{"compound": "Ti2Mo2Rh", "space_group": "I4/mmm", "method": "ML-DFT-PBEsol", "G [GPa]": 95}